Sc4Ir4Ag3 (P-1, #2) by ML-r2SCAN -> interband ε_2 at 1.25 eV 33.0
Bi3AsTe6 (P3, #143) by ML-r2SCAN and r2SCAN+rVV10 -> maximum polar LO phonon wavenumber 173 cm⁻¹
In2TlMn2KO8 (C2/c, #15) by ML-r2SCAN+U -> specific heat at constant volume at 298 K 0.398 J g⁻¹ K⁻¹
AgInGeO4 (I-4) by ML-r2SCAN shifted to the HSE06 gap -> direct-transition absorption coefficient α(589 nm) 0.0 per μm
V3CO (C2/c, #15) by ML-r2SCAN -> interband ε_2 at 1 eV 43.9
SnFe2V2O10H2 (C2/m, #12), at 300 K by ML-r2SCAN+U -> median phonon group velocity (heat-carrying modes) 3.02 km/s
CrCsTe2 (R3m, #160) by ML-r2SCAN+rVV10 -> energy span of the magnon dispersion 86 meV
GaAs0.625Sb0.375/In0.1875Ga0.8125As interface grown on AlAs0.375Sb0.625(001) by ML-HSE06 with spin–orbit coupling -> estimated E_g(first layer) 0.431 eV
VSc2CdO6 (P1, #1) by ML-r2SCAN+U shifted to the HSE06 gap -> direct-transition absorption coefficient α(589 nm) 0.0 per μm
RhNi4V (P21/m, #11) by ML-r2SCAN -> spin polarization ratio at the Fermi level -41 %
PuAcCs2O6 (Fm-3m, #225) by ML-r2SCAN+U -> magnetic moment per atom 0.000 μB/atom
FeRa3SbO7 (I4mm, #107) by ML-r2SCAN+U and HSE06 -> magnitude of the hydrostatic piezoelectric coefficient d_h 7.62 pC/N
Zn7Ba6F26 (P-1, #2) by ML-r2SCAN+U -> valence-band density-of-states effective mass 11.0 mₑ
C8H6ClN (P63/mmc, #194) by ML-r2SCAN+rVV10 shifted to the HSE06 gap -> long-wavelength Δn 0.44
PdBaTeO6 (P312, #149) by ML-r2SCAN -> specific heat at constant volume at 298 K 0.355 J g⁻¹ K⁻¹
NdRhGe (Pnma) by ML-r2SCAN -> volume 20.0 Å³/atom
Sb6CoRh5 (Immm, #71) by ML-r2SCAN -> spin polarisation of the current 20 %
Al2PtAuSr (P4/nmm, #129) by ML-r2SCAN -> reflectivity at 550 nm 69.0 %
film of trigonal Pr2O3(0001) on emplectite BiCuS2(001) by ML-r2SCAN+rVV10 -> smallest cross-interface atomic separation 1.98 Å
Ir2Nb2MnTiScMg2 (P3m1, #156) by ML-r2SCAN -> spin polarization ratio at the Fermi level -4 %
OsLi4H6 (R-3c, #167) by ML-r2SCAN -> effective longitudinal optical phonon frequency 54.7 meV
Pd6CaSi4 (P-6m2, #187) by ML-LDA -> DOS at the Fermi level 0.325 per eV per atom
BaCa2Sc9SnGe2N15 (P3m1) by ML-r2SCAN -> estimated direct gap E_g^dir 1.21 eV
SrSc7Cu19Sn7Au7 (P-42m) by ML-r2SCAN -> ρλ product along the least favorable axis 37.9 ×10⁻¹⁶ Ω m²
Zr2Fe3P3 (I23) by ML-r2SCAN -> mean interband ε″ (800–2500 nm) 38.1
Ga6Au5Ca3 (Immm, #71) by ML-r2SCAN -> reflectivity at 550 nm 65.4 %
PbZn3O4 (I-42m, #121) by ML-r2SCAN -> ΔE to next CB 1.93 eV
Mg3Ba4Li2P6 (Cmcm, #63) by ML-r2SCAN+rVV10 -> elastic modulus c66 36.2 GPa
SrAs2 (P21/c) by ML-r2SCAN+rVV10 shifted to the HSE06 gap -> long-wavelength Δn 0.47
ScRe2O2 (P63/mmc) by ML-r2SCAN -> ρ_calc 11.9 g/cc
K2InMoO8P (Ibca, #73) by ML-r2SCAN -> estimated E_gap with SO coupling 4.42 eV
RuHfCaO6 (P42/mnm, #136) by ML-r2SCAN -> elastic modulus c66 143.7 GPa